ML-r²SCAN+rVV10 with HSE06 band edges gives the single-layer SnS/As(01-12) interface (remark: this method failed a lab check) an n-type SBH of 1.2 eV.

ML-r²SCAN+rVV10 with HSE06 band edges gives the single-layer Bi<sub>2</sub>Se<sub>3</sub>/Co(10-10) interface (remark: this method failed a lab check) an n-type SBH of -0.6 eV.

ML-r²SCAN+rVV10 with HSE06 band edges predicts that monolayer GaTe on TaN(100) (remark: this method failed a lab check) has an n-type SBH of 0.5 eV.

ML-r²SCAN+rVV10 with HSE06 band edges gives monolayer Sb2Te3 on Ti3C2Cl2 (remark: this method failed a lab check) an n-type SBH of 0.2 eV.

ML-r²SCAN+rVV10 with HSE06 band edges predicts that the single-layer antimonene/Sc(0001) interface (remark: this method failed a lab check) has an n-type SBH of 1.1 eV.

ML-r²SCAN+rVV10 with HSE06 band edges gives the single-layer Bi<sub>2</sub>Te<sub>3</sub>/NbSe<sub>2</sub> interface (remark: this method failed a lab check) an n-type SBH of 0.4 eV.

ML-r²SCAN+rVV10 with HSE06 band edges gives monolayer PtS2 on ZrSiSe (remark: this method failed a lab check) an n-type SBH of 0.8 eV.

ML-r²SCAN+rVV10 with HSE06 band edges gives the single-layer ZrSe<sub>2</sub>/Ti(0001) interface (remark: this method failed a lab check) an n-type SBH of 0.4 eV.